Machine-learning estimates, not calculations

monoclinic ZrO2, one Cl atom in place of a host O atom and a single Ba atom replacing Zr side by side
functional: surrogate HSE06
binding energy, neutral complex from neutral partners: 4.01 eV